formula  space group  method  elastic stiffness C11 [GPa]
TeRu(PO4)2  R3  ML-r²SCAN+U  112